Estimates from a network trained on simulations for real and hypothetical materials (not simulated directly)

ML-HSE06+SOC gives GaAs0.6875P0.3125/In0.3125Ga0.6875As0.3125P0.6875 on Ge(001) (remark: this method failed a lab check) an electron barrier from the first layer into the second of -0.06 eV. ML-r2SCAN+rVV10 gives Hf0.7Y0.3O0.944N0.604 glass (remark: a learned potential made the glass) a formation energy of -2.96 eV/atom. ML-r2SCAN+U gives the NaAgMoO4(111) surface in Cmm2 (from the bulk band edges) an ionization energy of 5.86 eV. ML-r2SCAN+rVV10 gives cubic Pd(100) on cubic MgAu(110) (remark: this method failed a lab check) a work of separation of 3.27 J/m². ML-DFT (r2SCAN) predicts that the CdSe(10-10)–TiAl2 interface has an interface energy of 0.66 J/m². ML-r2SCAN with HSE06's shift gives (SnO2)0.947(Al2O3)0.053 glass (remark: a learned potential made the glass; this method failed a lab check) a predicted Tauc gap of 2.30 eV. ML-r2SCAN+rVV10 predicts that InPdBi2 in Cmcm has a predicted band gap of 0.00 eV. ML-DFT (r2SCAN) gives ZnAlPS in Pmc21 a hole mass of 0.59 m_e. ML-DFT (r2SCAN) gives ScRh3Ga2 in Cmmm a plasma frequency of 3.57 eV. ML-DFT (r2SCAN) predicts that the point defect Va_Ba⁰ in BaTi2Sb2 in C2/m (Ba-rich) has a formation energy of 2.90 eV. ML-DFT (r2SCAN) predicts that Sr4SnO6 in Cmce has a mean lattice thermal conductivity with one isotope of each element at 300 K by the Boltzmann equation in r2SCAN of 2.85 W/(m K). ML-r2SCAN+rVV10 gives (TiO2)0.6(HfO2)0.28(SiO2)0.12 glass (remark: a learned potential made the glass) a Young's modulus of 121 GPa. ML-hybrid DFT (HSE06) gives Li5Fe5Ge7O24 in P1 a predicted band gap of 4.08 eV. ML-r2SCAN+rVV10 gives SnPH8NCl3F3 in P1 (remark: without LO-TO splitting) a highest zone-center phonon of 3439 cm⁻¹. ML-DFT (r2SCAN) gives Ga3Cu2Mg7 in R-3m a formation energy of -0.08 eV per atom. ML-BEEF-vdW, on RPBE's structures gives the ordered Sn0.25Si0.75(110) surface in P-4m2 an adsorption energy of O by BEEF-vdW of -1.11 eV. ML-DFT (r2SCAN) predicts that Sr4Al6O12Te in I-43m has a mean linear thermal expansion at 300 K of 4.4 ppm/K. ML-r2SCAN+D3 predicts that As46Sb14Se40 glass (remark: a learned potential made the glass) has a predicted gap without tail states of 1.44 eV. ML-DFT (r2SCAN) predicts that Sc3Ta4VGaC7 in P4/mmm has a shear modulus of 155 GPa. ML-DFT (r2SCAN) gives the (101) surface of CsWSbO6 in Ima2 a surface energy of 0.93 J/m². ML-DFT (r2SCAN) gives (GeO2)0.782(Y2O3)0.089(TiO2)0.101(La2O3)0.028 glass (remark: a learned potential made the glass) a formation energy of -2.50 eV/atom. ML-r2SCAN+rVV10 predicts that bilayer NbI3 (remark: this method failed a lab check) has a work of separation of 0.230 J/m². ML-r2SCAN with HSE06 band edges predicts that the GaN(10-10)–Ti3Ir interface (remark: this method failed a lab check) has an electron barrier of 0.69 eV. ML-HSE06+SOC predicts that InP0.5625Sb0.4375/In0.125Ga0.875As on GaSb(001) (remark: this method failed a lab check) has an electron barrier from the first layer into the second of -0.35 eV. ML-DFT (r2SCAN) predicts that N3Tc on a-HfO2 (remark: a learned potential made the glass; this method failed a lab check) has an effective work function of 4.25 eV. ML-r2SCAN+U gives the Sr2Ni2ClF7(010) surface in P21/m (from the bulk band edges) an ionization energy of 7.46 eV. ML-r2SCAN+rVV10 predicts that monolayer PdS2 on CoSi2(110) has a unrelaxed work of separation of 1.70 J/m². ML-r2SCAN+rVV10 gives Cd(0001) on CeO2(110) (fluorite structure) (remark: this method failed a lab check) a work of separation of 1.00 J/m². ML-RPBE predicts that the Ba2P(100) surface in P21/m has an adsorption energy of N by RPBE of -0.59 eV. ML-DFT (r2SCAN) gives Mg2PN3 in Cmc21 a bulk modulus of 160 GPa. ML-r2SCAN+rVV10 gives the Ge2Pt3(20-21) surface in P-3m1 a work function of 4.94 eV. ML-DFT (r2SCAN) predicts that AgRu on a-HfO2 (remark: a learned potential made the glass; this method failed a lab check) has an effective work function of 4.02 eV.